| formula | method | remark | interface separation energy [J m⁻²] |
|---|---|---|---|
| Re(0001)/WO3(010) | ML-r2SCAN+rVV10 | this method failed a lab check | 1.18 |
| Ni(111) on Ti2N(101) (anti-rutile structure) | ML-r2SCAN+rVV10 | this method failed a lab check | 3.63 |
| Pb(001) on N-ended TaN(0001) (tungsten carbide structure) | ML-r2SCAN+rVV10 | this method failed a lab check | 1.66 |
| Ni(001) on TaC(110) (rock salt structure) | ML-r2SCAN+rVV10 | this method failed a lab check | 4.75 |
| Cu3Au(111) on LiGaO2(100) (β-NaFeO2 structure) | ML-r2SCAN+rVV10 | this method failed a lab check | 1.58 |
| Ag(111) on ReB2(10−10) (rhenium diboride structure) | ML-r2SCAN+rVV10 | this method failed a lab check | 2.74 |
| Pd(111)/NbSi2(11−21) | ML-r2SCAN+rVV10 | this method failed a lab check | 4.44 |
| Pd(111) on SiC(110) (zinc blende structure) | ML-r2SCAN+rVV10 | this method failed a lab check | 3.75 |